Properties predicted by machine learning.

ML-DFT (r2SCAN) predicts that AlPaCl$_{8}$ (aluminum protactinium chloride) (I-4) has an ε(0) of 5.83.
ML-DFT (r2SCAN) predicts that AuCu3-type YbPd$_{3}$ has an estimated electronic band gap of 0.00 eV.
ML-DFT (r2SCAN) gives Cr$_{5}$SbSi (P4/mmm) a plasma energy ħω_p of 2.41 eV.
ML-DFT (r2SCAN) predicts that AgAsTeO$_{6}$(10-13) (P-31c) has an IP of 6.45 eV.
ML-DFT (r2SCAN) predicts that NaCa$_{2}$Cu$_{2}$AgF$_{10}$ (Pm) has an estimated electronic band gap of 1.11 eV.
ML-DFT (r2SCAN) predicts that YLuIn$_{2}$Se$_{6}$ (yttrium lutetium indium selenide) (P-1) has an orientation-averaged linear expansion coefficient α(300 K) of 9.0 ppm/K.
ML-r²SCAN+rVV10 predicts that Te$_{26}$Ta$_{4.9}$Si$_{1.6}$O$_{67.5}$ glass (remark: a learned potential made the glass) has a formation energy relative to the pure elements of -1.50 eV/atom.
ML-DFT (r2SCAN) gives intermetallic MnCu$_{2}$Rh (I4/mmm) a plasma energy ħω_p of 4.20 eV.
ML-DD-RSH-CAM gives W$_\text{Sb}$ in indium antimonate (P2$_{1}$/c) (remark: further charges may be stable) a (0/+1) CTL above the VBM of 3.53 eV.
ML-HSE06 + SOC predicts that the AlAs$_{0.6875}$P$_{0.3125}$/Si$_{0.25}$Ge$_{0.75}$ heterojunction, coherently strained to (001)-oriented Si (remark: this method failed a lab check) has a VBM of AlAs$_{0.6875}$P$_{0.3125}$ relative to Si$_{0.25}$Ge$_{0.75}$ of -1.13 eV.
ML-G0W0 with spin-orbit coupling gives CaHg$_{2}$GaSe$_{4}$ (calcium mercury gallium selenide) (I-4) an estimated electronic band gap of 0.79 eV.
ML-DFT (r2SCAN) gives Ga3B19N16 (P-3m1) a shear modulus of 76 GPa.
ML-r²SCAN+U gives Ra2CeTaO6 (C2/m) a bulk modulus B$_{0}$ of 125 GPa.
ML-r²SCAN+rVV10 predicts that BaScNi$_{2}$Si$_{2}$ (barium scandium nickel silicide) (P4mm) has an estimated electronic band gap of 0.00 eV.
ML-DFT (r2SCAN) gives intermetallic CuIrGaIn (F-43m) a plasma energy ħω_p of 7.04 eV.
ML-r²SCAN+rVV10 predicts that Na$_{2}$HgTe (sodium mercury telluride) (Fm-3m) has a formation energy of -0.75 eV/atom.
ML-DFT (r2SCAN) predicts that crystalline Pd3Ir on amorphous HfSiO4 with 2 O/nm² between them (remark: a learned potential made the glass) has an unrelaxed W$_{ad}$ of 1.02 J/m2.
ML-r²SCAN+rVV10 gives VPdCuP$_{2}$ (vanadium palladium copper phosphide) (Pmn2$_{1}$) a plasma energy ħω_p of 2.08 eV.
ML-hybrid DFT (HSE06) gives SrFeGaO$_{4}$ (strontium iron gallium oxide) (Imma) a high-frequency dielectric constant ε$_{∞}$ of 3.83.
ML-r²SCAN+rVV10 with HSE06 band edges predicts that the TiSi$_{2}$ (010) [Cmcm]/cubic Lu$_{2}$Ti$_{2}$O$_{7}$ (110) contact (remark: this method failed a lab check) has a φ$_{Bn}$ of 0.55 eV.
ML-DFT (r2SCAN) gives amorphous SiO2/HfO2 with an oxide layer of 50% Ga and 50% Pr (remark: a learned potential made the glass; this method failed a lab check; the HfO2 is largely crystalline) a Vth change of -0.331 V.
ML-DFT (r2SCAN) predicts that a crystalline TaC/a-Al$_{2}$O$_{3}$ gate stack (remark: a learned potential made the glass) has an unrelaxed W$_{ad}$ of 1.45 J/m2.
ML-hybrid DFT (HSE06) gives In$_\text{Ga}$ in InGa$_{3}$Se$_{5}$ (indium gallium selenide) (P1) (remark: further charges may be stable) a (0/+1) CTL above the VBM of 0.16 eV.
an ML model of a dielectric-dependent hybrid + SOC gives the LaInO$_{3}$/AgNbO$_{3}$ heterojunction, coherently strained to (001)-oriented SrHfO$_{3}$ (remark: this method failed a lab check) a VBM of LaInO$_{3}$ relative to AgNbO$_{3}$ of -0.70 eV.